Estimated by a model fitted to DFT

polar orthorhombic HfO2, C at a site normally held by Hf as a nearest neighbour of W on the Hf sublattice by surrogate HSE06 => equilibrium binding energy at the host's own trapped hole's level 0.05 eV
4H-SiC in P63mc, F_C substitution paired with a Mg atom occupying a C site by ML-predicted HSE06 => energy lowering upon pairing, F_C(+1) + Mg_C(0) → F_C–Mg_C(+1) 2.93 eV
quartz (SiO2) in P3221, Sn_Si-Cr_i complex by ML-estimated HSE06 => complex binding energy for total charge +2 0.38 eV
α-Al2O3, substitutional Li on the Al sublattice paired with Re substituting for Al by estimated HSE06 => defect-pair binding energy for Li_Al(-2) + Re_Al(+1) → Li_Al–Re_Al(-1) 1.17 eV
wurtzite AlN, Be_Al substitutional defect next to an extra Co atom between lattice sites by estimated HSE06 => binding energy (positive if they attract) (between neutral defects) 4.84 eV
monoclinic ZrO2, Ba on the Zr site paired with In substituting for Zr by ML-predicted HSE06 => association energy for Ba_Zr(-2) + In_Zr(-1) → Ba_Zr–In_Zr(-3) -0.1 eV
wurtzite GaN, nearest-neighbor pair of Cd substituting for Ga and Ba replacing a Ga atom by ML-estimated HSE06 => binding energy of the 0 complex 0.69 eV
monoclinic Ga2O3, nearest-neighbor pair of Y replacing a Ga atom and Si substituting for Ga by surrogate HSE06 => complex binding energy, Si_Ga(+1) + Y_Ga(0) → Si_Ga–Y_Ga(+1) 0.1 eV
diamond cubic Si in Fd-3m, interstitial Mn next to interstitial Ni by ML-estimated HSE06 => binding energy, neutral complex from neutral partners 0.34 eV